Properties predicted by machine learning for materials that may not exist (not simulated directly):

Task: estimate the ML-r²SCAN result for VMo5Al2 (space group P-4m2).
Answer: bulk modulus 225 GPa

Task: estimate the ML-r2SCAN+rVV10 result for F-43m ZnS(110) on P4/nmm PrSF(001) (remark: this method failed a lab check).
Answer: work of separation 0.50 J/m²

Task: estimate the ML-r2SCAN+rVV10 result for La₅IrS₄ (space group I4/mmm, No. 139).
Answer: shear modulus 40.3 GPa

Q: What does ML-HSE06 + SOC give for the Ga₀.₅₆₂₅In₀.₄₃₇₅P/GaSb₀.₆₈₇₅P₀.₃₁₂₅ heterojunction grown on ZnTe(001) (remark: this method failed a lab check)?
A: The electron barrier from the first layer into the second is 0.17 eV.

Q: What does ML-r2SCAN+rVV10 with HSE06 band edges give for P6₃mc CdS(101̄0) on I4₁/amd CaCrO₄(100)?
A: The valence offset (film less substrate) is 2.25 eV.

Task: estimate the ML-r²SCAN result for Na₂Ta₅Sb₈ (space group P2/c, No. 13).
Answer: shear modulus 24.9 GPa

Q: What does ML-r²SCAN give for a solid solution of titanium in molybdenum at a temperature of 850 K?
A: The free energy of segregation to grain boundaries is -0.10 eV.

Task: estimate the ML-r2SCAN+rVV10 with HSE06 band edges result for Imm2 SrSi6N8(100) on R-3m SrCN2(01-12).
Answer: valence offset (film less substrate) 0.04 eV

Q: What does ML-r²SCAN give for the (221) surface of Y11Ga20VO48 (space group C2) (from the bulk band edges)?
A: The ionization potential is 5.28 eV.

Q: What does ML-r²SCAN give for Li₂ZnZr₂N₄ (space group Pm, No. 6)?
A: The formation energy is -1.23 eV/atom.

Task: estimate the ML-r²SCAN result for amorphous As₁₂Sb₃₆Se₅₂ (remark: a learned potential made the glass).
Answer: static dielectric constant 25.4

Task: estimate the ML-r2SCAN+rVV10 with HSE06 band edges result for a Re(0001) coating on La₂SiO₅(100).
Answer: electron barrier 2.53 eV

Q: What does ML-r²SCAN give for amorphous Ti₀.₅₅Zr₀.₃Al₀.₁₅O₁.₉₂₅ (remark: a learned potential made the glass)?
A: The static dielectric constant is 24.1.

Q: What does ML-r²SCAN give for Ba₄Ca₃Mg₉Cu₁₆ (space group I4mm, No. 107)?
A: The shear modulus is 17.7 GPa.

Q: What does ML-r2SCAN+U give for YCoF₆ (space group C2, No. 5) (remark: without LO-TO splitting)?
A: The highest zone-center phonon is 604 cm-1.

Task: estimate the ML-r2SCAN with HSE06 band edges result for a film of YB₂ on O-terminated diamond(001) (remark: this method failed a lab check).
Answer: electron barrier 3.65 eV

Q: What does ML-r2SCAN with HSE06 band edges give for a S vacancy defect (VS) in MgCr₂AgS₄O₁₆ (space group P3, No. 143) (under the most favorable growth conditions for the defect) (remark: further charges may be stable)?
A: The formation energy with Fermi level in mid gap is 4.90 eV.

Q: What does ML-r2SCAN+rVV10 with HSE06 band edges give for a Fd3̄m SrPd₂(100)/F4̄3m CdS(110) Schottky contact (remark: this method failed a lab check)?
A: The electron barrier is 0.15 eV.

Task: estimate the ML-r2SCAN+rVV10 result for Fd3̄m ZnAl₂O₄(110)/Fd3̄m La₂Hf₂O₇(110) (remark: this method failed a lab check).
Answer: work of separation 1.55 J/m²

Q: What does ML-r2SCAN+rVV10 with HSE06 band edges give for Sb₂Te₃ monolayer/Rh(111) (remark: this method failed a lab check)?
A: The electron barrier is -0.15 eV.

Task: estimate the ML-r²SCAN result for the (113̄) surface of Cs₂Zn₂S₃ (space group P2₁/c, No. 14).
Answer: surface energy 0.28 J/m2

Q: What does ML-DD-r2SCANH with spin-orbit coupling give for Nd₄O₄S₃ (space group P6̄2m, No. 189) (remark: 4f levels left out)?
A: The predicted band gap is 3.58 eV.

Task: estimate the ML-r2SCAN+rVV10 result for Ru(0001) on MgB-ended MgB2(10−14) (aluminium diboride structure) (remark: this method failed a lab check).
Answer: work of separation 3.55 J/m²

Q: What does ML-r²SCAN give for InCrTeO6 (space group P321)?
A: The formation energy is -1.74 eV/atom.

Q: What does ML-r2SCAN+rVV10 give for zirconium dialuminide (space group Pca2₁, No. 29)?
A: The bulk modulus is 118 GPa.

Q: What does ML-r²SCAN give for Ni in Mo at 900 K?
A: The free energy of segregation to grain boundaries is -1.18 eV.

Task: estimate the ML-GGA-PBEsol result for Al₃Te₈ (space group R3̄, No. 148).
Answer: bulk modulus 21.5 GPa

Task: estimate the ML-HSE06 + SOC result for the Ga₀.₁₂₅Al₀.₈₇₅As/Hg₀.₁₈₇₅Zn₀.₅Mg₀.₃₁₂₅S heterojunction grown on GaP(001) (remark: this method failed a lab check).
Answer: electron barrier from the first layer into the second -0.14 eV

Task: estimate the ML-r2SCAN+U result for NdSm₂Te₃Rh₃O₁₈ (space group P1̄, No. 2).
Answer: electron effective mass 2.26 m_e

Q: What does ML-r2SCAN+rVV10 with HSE06 band edges give for Pbcm CaNb₂O₄(010) on F4̄3m GaN(110)?
A: The valence offset (film less substrate) is 2.67 eV.

Task: estimate the ML-r2SCAN+rVV10 result for I4/mcm Mo₅Si₃(101)/P2₁/c La₂SiO₅(010) (remark: this method failed a lab check).
Answer: work of separation 1.39 J/m²

Q: What does ML-r²SCAN give for Sc₆GeAs₃P₂ (space group C2/m, No. 12)?
A: The formation energy is -1.45 eV/atom.